Approximate values from a learned model for possibly hypothetical materials (not first-principles results).

[ML-r2SCAN] Ru2Rh5Si2Sb (P4/mbm): N(EF) = 0.492 per eV per atom